# ML estimates (not first-principles results)

Calculations on a-Si$_{37}$Co$_{36}$B$_{27}$ with ML-r²SCAN (remark: a learned potential made the glass; the modulus is about 15% above a fully relaxed glass's) yield a Young's modulus of 181 GPa. Calculations on C$_{24}$H$_{24}$N$_{2}$O$_{2}$ [P$\bar{1}$, no. 2] with ML-r²SCAN yield a mean electron mass of 5 m_e.